We used a machine-learned model to estimate what the named method would give for every value below; these are not calculations or measurements. Some random noise has been added.

The surrogate HSE06 value of the complex binding energy (sum of the two neutral formation energies minus that of the neutral pair) for a complex of one Pd atom in an interstitial position and substitutional Co on the Si site at nearest-neighbour separation in silicon is about 1.68 eV.
With exchange and correlation described by surrogate HSE06, the pairwise binding energy for one W atom in an interstitial position adjacent to an extra Zr atom between lattice sites in SiGe (remark: all defects neutral) is 1.0 eV.
For the W-on-Ge substitution and Ni on a host lattice site in adjacent positions in the Ge lattice, the neutral-state binding energy expected from surrogate HSE06 is about 0.9 eV.
Question: For the first-neighbour pair formed by Na at a site normally held by Si and an interstitial Nb atom in SiGe, ordered as zinc blende (the real alloy is random), what is the neutral binding energy (referenced to the two isolated neutral defects, positive if pairing is favoured) in surrogate HSE06? Answer: 2.5 eV.
In surrogate HSE06, the pairing energy (isolated neutral defects minus neutral pair, positive if bound) associated with a defect pair in silicon with substitutional Y next to S at an interstitial site is about 2.5 eV.
For the Nb interstitial immediately neighbouring a single Zn atom replacing Si in SiGe, ordered as zinc blende (the real alloy is random) (remark: all defects neutral), the pair binding energy at the surrogate HSE06 level of theory is 2.4 eV.
With exchange and correlation described by surrogate HSE06, the interstitial trapping energy (energy before capture minus energy after, neutral charge states throughout) for the complex formed when a single Nb interstitial joins a single S4V defect in Ge (Fd-3m) is about 2.6 eV.
Estimated binding energy (neutral pair relative to its separate neutral parts, positive if bound) for the Au_i defect immediately neighbouring interstitial Co in SiGe (surrogate HSE06): 0.90 eV.
The surrogate HSE06 number for the defect-pair binding energy of a single C interstitial and the Sn-on-Ge substitution side by side in SiGe, ordered as zinc blende (the real alloy is random) (remark: all defects neutral) is 0.0 eV.
Next is interstitial Ta next to Sn on the Ge sublattice in SiGe, ordered as zinc blende (the real alloy is random) (remark: all defects neutral), where surrogate HSE06 puts the defect-defect binding energy at 0.4 eV.
The binding energy of the added interstitial for the defect in silicon made by adding S at an interstitial site to a vacancy whose nearest neighbours include four N (remark: all defects neutral), according to surrogate HSE06, is 1.6 eV.
